Estimates, from a fitted model

# ML-estimated c-axis lattice constant [Å]; ML-estimated highest zone-center phonon frequency [cm-1]; ML-estimated shear modulus [GPa]
Mn3Sr2P2Se2 (I4/mmm, no. 139): 14.7, 303, 32
ScSCO (R-3m, no. 166): 17.0, 1515, 29
CePF (P4/nmm, no. 129): 8.4, 362, 43
BeCl1.7Br0.3 (I41/acd): 10.6, 692, 9
SrSb4O9 (P4/n, no. 85): 9.7, 782, 46
GdCuSb (P-62m): 6.5, 188, 45
MgSn(NdO3)2 (R-3): 12.4, 672, 79
SrI3 (P63/mmc, no. 194): 9.6, 140, 7.0
Mg3CaGeN4 (I41/a, no. 88): 9.2, 778, 70
Cd2GeB2Rh5 (P4/mbm, no. 127): 3.66, 564, 75
Y(FeAs)6 (P6/mmm): 6.7, 311, 77
HoMn6Al6 (P6/mmm): 5.5, 399, 80
Ga4LaO8 (I4/mmm, no. 139): 11.4, 808, 56
MnCs3F6 (I4/mmm, no. 139): 10.2, 513, 12
SrBa2O2Br2 (I4/mmm, no. 139): 19.2, 378, 21
GdAgCl4 (I41/a, no. 88): 11.2, 241, 11
Mn2MgP2 (P-3m1, no. 164): 5.7, 366, 43
KCeTe2 (R-3m): 23.0, 153, 14
Hg2Ga2S5 (P-3m1, no. 164): 16.5, 428, 19
W11Na6O36 (R-3c, no. 167): 11.4, 1005, 44
FeTaMg2S6 (R3c, no. 161): 13.5, 420, 34
AlCoHo3S7 (P63, no. 173): 6.0, 458, 35
RbCuF6 (R-3): 8.5, 596, 9